Estimates, from a fitted model

ML-estimated electron affinity [eV]
Rb2NaAg3C6N6: 2.47
RbK2P: 1.14
EuSnH5N2Cl3 (Pm-3m): 3.29
CdC4N3H5Br2: 3.08
Gd2O5: 2.23
Ti0.9579Zr0.0721Se2: 5.46
Cs2NaCo(CN)6: 1.99
Ge0.95P0.25Se0.75: 4.10
CsK2As: 0.90
SrAg2SnS4 (P31): 4.23
Ba0.15Sr0.85Te: 2.39
RbSnCl3: 2.70
H5PbAl2OBrN6: 3.06